Approximate values from a learned model for materials that may not exist (not simulated directly).

1. trigonal TlCuCdSiS4 [P31]: ML-r²SCAN+rVV10 phonon free energy Fph(1000 K) -406 meV/atom
2. orthorhombic MnSbSe2Br [Pnma]: ML-r²SCAN+rVV10 phonon free energy Fph(1000 K) -480 meV/atom